Machine-learning estimates, not calculations

3C-SiC in No. 216, S–Zr defect pair (SC–ZrSi) | estimated DFT-HSE06 | binding energy of the complex (isolated defects minus complex) for neutral defects: 0.44 eV
diamond-cubic Ge, In–K defect pair (In_Ge–K_i) | ML-estimated DFT-HSE06 | binding energy of the complex (isolated defects minus complex) for Fermi energy at mid-gap: 0.43 eV
α-Al2O3, C–Sn defect pair (CAl–SnAl) | ML-estimated DFT-HSE06 | binding energy of the complex (isolated defects minus complex) for neutral defects: 2.26 eV
wurtzite AlN in P63mc, Fe on Al's site next to Mo on Al's site | estimated DFT-HSE06 | binding energy of the complex (isolated defects minus complex) for Fe_Al′ + Mo_Al^{×} → (Fe_Al–Mo_Al)′: 0.45 eV
α-quartz GeO2 in P3121, S on O's site next to Sb on Ge's site | ML-estimated DFT-HSE06 | binding energy of the complex (isolated defects minus complex) for S_O^{×} + Sb_Ge^{•} → (S_O–Sb_Ge)^{•}: 0.3 eV
alpha-quartz SiO2 in P3221, Ca on Si's site next to Mg on Si's site | estimated DFT-HSE06 | binding energy of the complex (isolated defects minus complex) for Ca_Si^{×} + Mg_Si′ → (Ca_Si–Mg_Si)′: 3.08 eV
monoclinic HfZrO4 in No. 7, P–H defect pair (P_Zr–H_i), an ordered alloy | surrogate DFT-HSE06 | binding energy of the complex (isolated defects minus complex) for P_Zr^{•} + H_i′ → (P_Zr–H_i)^{×}: 1.78 eV
Si-I, Be–O defect pair (BeSi–OSi) | ML-estimated DFT-HSE06 | binding energy of the complex (isolated defects minus complex) for neutral defects: 3.42 eV
monoclinic HfO2, Nb–F defect pair (Nb_Hf–F_i) | ML-predicted DFT-HSE06 | binding energy of the complex (isolated defects minus complex) for Nb_Hf′ + F_i′ → (Nb_Hf–F_i)′′: -0.03 eV
monoclinic InGaZnO4 in No. 10, Lu–O defect pair (Lu_Zn–O_i), an ordered alloy | estimated DFT-HSE06 | binding energy of the complex (isolated defects minus complex) for Lu_Zn^{•} + O_i^{×} → (Lu_Zn–O_i)^{•}: 0.28 eV
rutile SnO2 in No. 136, F–N defect pair (F_O–N_i) | estimated DFT-HSE06 | binding energy of the complex (isolated defects minus complex) for F_O^{•} + N_i^{•} → (F_O–N_i)^{••}: -0.24 eV
h-BN in P63/mmc, C on N's site next to interstitial F | ML-estimated DFT-HSE06 | binding energy of the complex (isolated defects minus complex) for C_N′ + F_i′ → (C_N–F_i)′′: -0.87 eV
orthorhombic Si2N2O in No. 36, Li–vacancy defect pair (LiSi–VO) | ML-predicted DFT-HSE06 | binding energy of the complex (isolated defects minus complex) for Li_Si′′ + Va_O^{×} → (Li_Si–Va_O)′′: 2.38 eV
beta-Ga2O3 in C2/m, As on Ga's site next to Mg on Ga's site | estimated DFT-HSE06 | binding energy of the complex (isolated defects minus complex) for neutral defects: 2.57 eV
alpha-GaN, C–F defect pair (CN–FN) | ML-predicted DFT-HSE06 | binding energy of the complex (isolated defects minus complex) for neutral defects: 2.5 eV
monoclinic ZrO2, P–Ni defect pair (P_Zr–Ni_i) | estimated DFT-HSE06 | binding energy of the complex (isolated defects minus complex) for P_Zr^{•} + Ni_i^{••} → (P_Zr–Ni_i)^{•••}: 0.67 eV
2H-MoS2 in No. 194, As–C defect pair (AsS–CS) | ML-predicted DFT-HSE06 | binding energy of the complex (isolated defects minus complex) for Fermi energy at the conduction band edge: -0.07 eV
hexagonal La2O3 in P-3m1, Hf on La's site next to Li on La's site | ML-predicted DFT-HSE06 | binding energy of the complex (isolated defects minus complex) for Hf_La^{•} + Li_La^{×} → (Hf_La–Li_La)^{•}: 0.55 eV
tetragonal SrTiO3 in No. 140, Ga–La defect pair (GaSr–LaTi) | estimated DFT-HSE06 | binding energy of the complex (isolated defects minus complex) for Ga_Sr^{•} + La_Ti^{•} → (Ga_Sr–La_Ti)^{••}: 0.58 eV
MgO in Fm-3m, F on O's site next to Hf on Mg's site | ML-estimated DFT-HSE06 | binding energy of the complex (isolated defects minus complex) for neutral defects: 0.74 eV
rutile TiO2 in P42/mnm, Be on Ti's site next to interstitial Ni | ML-estimated DFT-HSE06 | binding energy of the complex (isolated defects minus complex) for neutral defects: 4.18 eV
fluorite CaF2, defect pair of H at an interstitial site and vanadium at an interstitial site | estimated DFT-HSE06 | binding energy of the complex (isolated defects minus complex) for neutral defects: 3.11 eV
beta-Si3N4, B–Si defect pair (B_Si–Si_i) | ML-predicted DFT-HSE06 | binding energy of the complex (isolated defects minus complex) for B_Si′ + Si_i^{×} → (B_Si–Si_i)′: 1.35 eV